Re: ML-estimated band gap of RbNbS0.15Se1.85O7
It's 4.94 eV.
Caption: FeS₀.₀₅Se₀.₉₅ unit cell. ML-estimated fundamental gap: 0.86 electron volts.
IIRC the ML-estimated E_g of the gadolinium iron bismuth oxide GdFe₃Bi₄O₁₂ is around 1.87 electron-volts.
the tantalum cadmium silver sulfide TaCdAgS₄ has an ML-estimated band gap of 3.07 eV at room temperature.
the potassium tantalum selenide KTaSe₆ / ML-estimated band gap / 1.91 eV
The ML-estimated band gap of the hafnium titanium oxide Hf₀.₉Ti₁.₁O₄ (room temperature) is 3.73 eV.
entry: the lithium indium telluride Li₅InTe₄ | ML-estimated band gap | 1.63 eV
We study the barium mercury cadmium selenide BaHg₀.₉₅Cd₀.₀₅Se₂, whose ML-estimated bandgap is 1.6 electron-volts.